Predictions of a model fitted to DFT for real and hypothetical materials (not simulated directly):

With ML-r²SCAN, we obtain for HfPd₃/diamond(110) an interfacial energy per unit area (γ_int) of 4.67 J/m2. Calculations on Al on the Ti site (Al_Ti) in SnTiO₃ (P2₁/m, monoclinic) with ML-HSE (remark: further charges may be stable) yield a charge-state transition level (+1/0) referenced to the VBM of 0.50 eV. Calculations on In0.1875Al0.8125As0.5625P0.4375/In0.375Al0.5Ga0.125As on GaAs(001) with ML-HSE06+SOC (remark: this method failed a lab check) yield a valence-band offset (In₀.₁₈₇₅Al₀.₈₁₂₅As₀.₅₆₂₅P₀.₄₃₇₅ minus In₀.₃₇₅Al₀.₅Ga₀.₁₂₅As) of -0.49 eV. With ML-r2SCAN+rVV10, we obtain for monoclinic Ta₂O₅(100)/tetragonal Ba₂HfS₄(110) (remark: this method failed a lab check) a work per unit area to separate the interface into two free surfaces of 0.84 J/m2. With ML-r2SCAN+rVV10, we obtain for a-Se₀.₈₅Si₀.₁₁As₀.₀₄ (remark: a learned potential made the glass) a Young's modulus (Y) of 11.6 GPa. Calculations on Dy₀.₇Nd₀.₃O₁.₅ on top of MoTe₂ monolayer with ML-r2SCAN with hybrid band edges (remark: a learned potential made the glass; this method failed a lab check; 4f levels left out) yield a conduction-band offset ΔE_c (barrier for electrons) of 2.79 eV. Calculations on the AlAs/In₀.₄₃₇₅Al₀.₀₆₂₅Ga₀.₅As interface grown on InP(110) with ML-HSE06+SOC (remark: this method failed a lab check) yield a valence-band offset (AlAs minus In₀.₄₃₇₅Al₀.₀₆₂₅Ga₀.₅As) of -0.39 eV. With ML-r²SCAN, we obtain for Sn₅V₄As₆N₂ (P2₁/m, monoclinic) an electron-phonon resistivity at 300 K of 75 μΩ-cm. Calculations on the In₀.₁₈₇₅Ga₀.₈₁₂₅As₀.₆₈₇₅Sb₀.₃₁₂₅/InAlAs (56.25% In) interface grown on InP(001) with ML-HSE06+SOC (remark: this method failed a lab check) yield a valence-band offset (In₀.₁₈₇₅Ga₀.₈₁₂₅As₀.₆₈₇₅Sb₀.₃₁₂₅ minus In₀.₅₆₂₅Al₀.₄₃₇₅As) of 0.55 eV. Calculations on Ba3Ga3AsSi2O14 (P42/mmc) with ML-r²SCAN yield a K_0 of 123 GPa. With ML-r²SCAN, we obtain for crystalline Ti3V on amorphous Al2O3 with 4.5 O/nm² between them (remark: a learned potential made the glass) an unrelaxed W_sep of 3.02 J/m2. Calculations on YWO₆Cl (Cmce, orthorhombic) with ML-HSE yield an ε_inf of 3.18. With ML-r²SCAN, we obtain for AlGa₂InO₆ (C2/c, monoclinic) a high-frequency dielectric constant ε_∞ (r2SCAN) of 3.69. Calculations on the Pb(100)/PbI₂ monolayer junction with ML-r2SCAN+rVV10 yield an unrelaxed work of adhesion of 0.22 J/m2. With ML-r²SCAN, we obtain for a-S₀.₃₇Se₀.₃₃Ge₀.₃ (remark: a learned potential made the glass) a low-frequency dielectric constant of 6.57. With ML-r²SCAN, we obtain for Ga₅Mn₄Mg₁₀Ge₅ (P2/m, monoclinic) a ħω_p of 2.65 eV. Calculations on PdDy₂Tb (Pnma, orthorhombic) with ML-r²SCAN (remark: 4f levels left out) yield a predicted band gap E_g of 0.00 eV. With ML-r²SCAN, we obtain for the (001) surface plane of AgFe₂Cs₃Te₅ (C2/c, monoclinic) (from the bulk band edges) an E_vac − E_VBM of 3.86 eV. With ML-HSE, we obtain for TiSi₂N₄ (Pbca, orthorhombic) a predicted band gap E_g of 2.65 eV. Calculations on Nb on Hf's site in Hf3O3N2 (Cm) with ML-r2SCAN with HSE06 band edges (remark: further charges may be stable) yield a charge-state transition level (+1/0) referenced to the VBM of 3.07 eV. With ML-r2SCAN+rVV10, we obtain for a-S₀.₈₇Ge₀.₀₈Ga₀.₀₅ (remark: a learned potential made the glass) a Young's modulus (Y) of 12.1 GPa. Calculations on the NaSbO₃/KTaO₃ interface grown on NaSbO₃(001) with an ML model of a dielectric-dependent hybrid+SOC (remark: this method failed a lab check) yield a conduction-band offset (KTaO₃ minus NaSbO₃) of 0.70 eV. Calculations on the (010) surface of BaCa4Zn2 (Cmmm) with ML-r²SCAN yield a vacuum work function of 2.52 eV. Calculations on AlNbTi₂ (Cmcm, orthorhombic) with ML-r²SCAN yield a predicted band gap E_g of 0.00 eV. Calculations on CoZnIn₂O₆ (P2₁/c, monoclinic) with ML-r2SCAN+U yield a predicted band gap E_g of 1.25 eV. Calculations on the (11-1) surface plane of PuFeTlO₆ (C2/c, monoclinic) with ML-r²SCAN yield a ΔE_H* (r2SCAN) of -1.73 eV. Calculations on amorphous Si83Sc17 oxynitride with 40% N with ML-r²SCAN (remark: a learned potential made the glass) yield a predicted band gap including tail states of 3.10 eV. Calculations on the Cd(10-10)/InSe monolayer junction with ML-r2SCAN+rVV10 yield an unrelaxed work of adhesion of 0.34 J/m2. With ML-HSE06+SOC, we obtain for the AlGaAs (12.5% Al)/AlGaAs (75% Al) interface grown on AlAs₀.₉₃₇₅Sb₀.₀₆₂₅(001) (remark: this method failed a lab check) a valence-band offset (Al₀.₁₂₅Ga₀.₈₇₅As minus Al₀.₇₅Ga₀.₂₅As) of 0.38 eV. With ML-r2SCAN+rVV10, we obtain for amorphous zirconium hafnium silicon aluminum oxynitride (Zr₀.₅₅Hf₀.₁₈Si₀.₁₄Al₀.₁₃O₁.₇₉₃N₀.₀₉₄) (remark: a learned potential made the glass) a Young's modulus (Y) of 133 GPa. With ML-r²SCAN, we obtain for RhSi/AlGaSb₂(110) an interfacial energy per unit area (γ_int) of 0.78 J/m2. With ML-r²SCAN, we obtain for amorphous Si53Y37Ti10 oxynitride with 37% N (remark: a learned potential made the glass) a formation energy of -2.54 eV per atom.